Machine-learning estimates, not calculations

surrogate r2SCAN+rVV10 predicts that P6/mmm SrAg₅(0001)/Pm3̄m Ti₃AlC(100) has a work of separation per unit area of 2.23 J/m^2.

surrogate r2SCAN+rVV10 predicts that P6₃/mmc V₂AlC(0001)/I4₁/a SrWO₄(101) (remark: this method failed a lab check: work of separation) has a work of separation per unit area of 1.12 J/m^2.

surrogate r2SCAN+rVV10 predicts that Fd3̄m CoAl₂O₄(111)/R3̄m Al₄C₃(0001) has a work of separation per unit area of 0.84 J/m^2.

surrogate r2SCAN+rVV10 gives Ti(0001) on a TiC(001) substrate (remark: this method has passed no lab check, and failed one on pairs that react) an interface separation energy of 3.93 J/m^2.